# Machine-learning estimates for materials that may not exist (not simulated directly)

## Ti4Mn4PdZr3 (P-43m, No. 215), neutral V_Zr center, Zr-rich
ML-DFT-r2SCAN results
E_form: 2.62 eV

## Sc3TiRuPd3Sb4 (R3m, No. 160)
ML-r2SCAN+rVV10 results
estimated bandgap energy: 0.00 eV

## O6H4ClN3 (P2_1/c, No. 14)
ML-r2SCAN+rVV10 results
electron effective mass: 8.9 m₀

## BaYCuTe3 (Cmcm, No. 63), F_Te center
ML-r2SCAN+rVV10 with HSE06 band edges results
remark: further charges may be stable
E(1+/0) - E_VBM: 1.13 eV

## Hf3Si (I4/mmm, No. 139)
ML-r2SCAN, from the Fermi surface results
mean plasma frequency: 4.15 eV

## C17H16N2O4 (P-1, No. 2)
ML-r2SCAN+rVV10 results
shear modulus of elasticity: 5.8 GPa

## NaAgAu2Ti2O6 (11-1) surface (C2/m, No. 12)
ML-DFT-r2SCAN results
surface energy γ: 0.71 J m⁻²

## Sc5Si3 on CdSe(0001)
ML-r2SCAN with HSE06 band edges results
remark: this method failed a lab check
n-SBH: -0.57 eV

## BiCu2SbS4 (Pm, No. 6)
ML-DFT-r2SCAN results
estimated bandgap energy: 0.69 eV

## Na2PtO2(001) (Immm) grown on strontium zirconate (010) (Pnma)
ML-r2SCAN+rVV10 results
remark: this method failed a lab check
separation work: 1.82 J m⁻²

## La2Cu2Ta (P-1, No. 2), neutral V_Cu center, Cu-rich
ML-DFT-r2SCAN results
E_form: 0.83 eV

## Zn0.1875Cd0.8125Se/gallium antimonide interface on a (001) ZnTe substrate
ML-HSE06 + spin-orbit coupling results
remark: this method failed a lab check
band offset VBM(Zn0.1875Cd0.8125Se) − VBM(GaSb): -1.43 eV